Surrogate-model predictions

* Ba3P4(010) [Fdd2]/Sn2S3(001) [Pnma]: ML-estimated r²SCAN+rVV10 W_sep 0.66 J/m^2
* LaPd3(111) [Pm-3m]/SrSn(010) [Cmcm]: ML-estimated r²SCAN+rVV10 W_sep 1.43 J/m^2
* Ca(111) on ZrN(110) (rock salt structure): ML-estimated r²SCAN+rVV10 (remark: this method has passed no lab check, and failed one on pairs that react) W_sep 2.45 J/m^2
* Mo-terminated SrMoO3(001) (cubic perovskite structure)–Cu(111) interface: ML-estimated r²SCAN+rVV10 (remark: this method has passed no lab check, and failed one on pairs that react) W_sep 1.66 J/m^2
* SiO2(0001) (quartz structure)–Be(0001) interface: ML-estimated r²SCAN+rVV10 (remark: this method failed a lab check: a work of adhesion's change between two substrates) W_sep 0.15 J/m^2
* Pm-3m PrCd(111) on Fd-3m LaRh2(111): ML-estimated r²SCAN+rVV10 W_sep 3.19 J/m^2
* NbB2(0001) [P6/mmm]/KLaTe2(0001) [R-3m]: ML-estimated r²SCAN+rVV10 (remark: this method failed a lab check: work of separation) W_sep 0.5 J/m^2
* InTaO4(110) [P2/c]/CuCl(110) [F-43m]: ML-estimated r²SCAN+rVV10 W_sep 0.72 J/m^2
* Pd(100) [Fm-3m]/TmIn3(100) [Pm-3m]: ML-estimated r²SCAN+rVV10 W_sep 3.92 J/m^2
* LiO(0001) [P63/mmc]/YFeO3(110) [Pnma]: ML-estimated r²SCAN+rVV10 W_sep 1.62 J/m^2
* Ca(111) [Fm-3m]/SrF2(111) [Fm-3m]: ML-estimated r²SCAN+rVV10 (remark: this method failed a lab check: work of separation) W_sep 0.81 J/m^2
* P63/mmc Ta2AlC(0001) on Pm-3m NiAl(111): ML-estimated r²SCAN+rVV10 W_sep 4.73 J/m^2
* I4/mcm Ta2Si(101) on P4/nmm TaMoN(001): ML-estimated r²SCAN+rVV10 W_sep 2.82 J/m^2
* TiIr3(111) [Pm-3m]/Zr2Si(001) [I4/mcm]: ML-estimated r²SCAN+rVV10 W_sep 4.87 J/m^2
* PrMg2(110) [Fd-3m]/Bi2O2Te(103) [I4/mmm]: ML-estimated r²SCAN+rVV10 (remark: this method failed a lab check: work of separation) W_sep 2.39 J/m^2
* InGaSb2(100) [P-4m2] [zincblende (110)]/LaFeO3(100) [Pnma]: ML-estimated r²SCAN+rVV10 W_sep 0.79 J/m^2